# Neural-network predictions for known or invented materials (not simulated directly)

orthorhombic YPrSb3 (Cmmm), (131) facet by an ML model of the study of adsorption in HSE06+D4 (starting from r2SCAN's structures) → HSE06+D4 adsorption energy of oxygen -1.13 eV
orthorhombic WCo2Ir (Cmcm), (010) facet by ML-r2SCAN meta-GGA → workfunction 5.02 eV
Pd3In (P3m1) by ML-r2SCAN meta-GGA → ρ(300 K) 7.9 micro-ohm cm
amorphous Y87Ni13 oxide by ML-r2SCAN+rVV10 (remark: a learned potential made the glass) → modulus of elasticity in tension 111 GPa
R-3m PdCoO2(01-12) on Pnma PtSi(100) by ML-r2SCAN+rVV10 (remark: this method failed a lab check) → work of interfacial separation 2.30 J/m2
BaZn2(PO4)2 (P21/c), Al on Zn's site by ML-r2SCAN with HSE06 band edges (remark: further charges may be stable) → ε(0/+1) − E_v 5.39 eV
ML palladium diselenide contacted by magnesium(10-10) by ML-r2SCAN+rVV10 with HSE06 band edges (remark: this method failed a lab check) → n-type SBH 0.84 eV
tungsten diselenide (0001)/aluminum arsenide (111)A by ML-r2SCAN+rVV10 with HSE06 band edges → valence-band edge of WSe2 above that of AlAs -0.36 eV
trigonal BaMg2As2 (P-3m1), (0001) facet, from the bulk band edges by ML-HSE06 hybrid DFT → valence band maximum below the vacuum level 4.12 eV
In0.6875Ga0.3125As0.5625Sb0.4375/AlGaSb (87.5% Al), pseudomorphic on AlAs0.125Sb0.875(110) by ML-HSE06 with spin–orbit coupling (remark: this method failed a lab check) → valence-band edge of In0.6875Ga0.3125As0.5625Sb0.4375 above that of Al0.875Ga0.125Sb 0.09 eV
GaAsSb (93.75% Sb)/AlGaAs (81.25% Al), pseudomorphic on InP(001) by ML-HSE06 with spin–orbit coupling (remark: this method failed a lab check) → conduction-band edge of Al0.8125Ga0.1875As above that of GaAs0.0625Sb0.9375 -0.20 eV
tetragonal AgAlAs4 (P4_1) by ML-r2SCAN meta-GGA → predicted VBM–CBM gap 1.07 eV
orthorhombic C6H4N2O7I (P2_12_12_1) by ML-r2SCAN+rVV10 → hole effective mass 8.4 m0
hexagonal RbMgCl3 (P6_3/mmc), (11-23) facet by ML-r2SCAN+rVV10 → valence band maximum below the vacuum level 7.12 eV
ML MoSSe (S side down) contacted by hafnium(0001) by ML-r2SCAN+rVV10 → unrelaxed interfacial cleavage energy 3.27 J/m2
ML WSSe (S side down) contacted by titanium nitride (100) by ML-r2SCAN+rVV10 → unrelaxed interfacial cleavage energy 0.69 J/m2
tetragonal Ba8Sr6Hf3Zn4Au3 (I4mm) by ML-r2SCAN+rVV10 → Drude plasma frequency 1.68 eV
monoclinic Sc5Ge3 (C2/m), scandium vacancy migration, path: the easiest by ML-r2SCAN on a learned potential's paths → migration barrier 1.03 eV
Ca2LaCu2Al7 (R-3m), (11-23) surface by ML-r2SCAN meta-GGA → workfunction 3.51 eV
interface between TaRu and AlGaAs2(001) by ML-r2SCAN meta-GGA → interfacial energy 0.73 J/m2
rhombohedral AlGeS3 (R-3), (0001) facet by ML-r2SCAN+rVV10 → valence band maximum below the vacuum level 6.54 eV
monoclinic Na2ZrMo3O12 (C2/c) by ML-HSE06 hybrid DFT → predicted VBM–CBM gap 4.59 eV
SnSbBS4 (P21), at 300 K by ML-r2SCAN+rVV10 → lattice thermal conductivity κ_l in the absence of isotopic disorder 0.85 W/m·K
tetragonal BeSiP2 (I-42d), substitutional niobium impurity at the silicon site by ML-r2SCAN with HSE06 band edges (remark: further charges may be stable) → ε(-1/0) − E_v 1.57 eV
Cr(110) on VSi2(11−21) (C40 structure) by ML-r2SCAN+rVV10 (remark: this method failed a lab check) → work of separation (WoS) 4.08 J/m2
monoclinic K3AcBi2Se4S2 (C2/m) by ML-r2SCAN meta-GGA → bulk modulus B_0 34.3 GPa
tetragonal Sc6Co18As17P2 (I4/m) by ML-r2SCAN meta-GGA → Drude plasma frequency 2.25 eV
trigonal Ca11SrO12 (P-3m1) by ML-HSE06 hybrid DFT → predicted VBM–CBM gap 5.21 eV
silicon/a-Ga0.9Dy0.1O1.5 interface by ML-r2SCAN with hybrid band edges (remark: a learned potential made the glass; this method failed a lab check; 4f levels left out) → conduction-band edge of Ga0.9Dy0.1O1.5 above that of Si -0.32 eV
bilayer NbTiSe2 by ML-r2SCAN+rVV10 (remark: this method failed a lab check) → interlayer separation energy 0.450 J/m2
rhombohedral SnVO3 (R-3) by ML-r2SCAN+U+rVV10 → predicted VBM–CBM gap 0.59 eV
Rh5Zn3 (Cmmm) by ML-DFT (PBEsol) → formation energy -0.22 eV/atom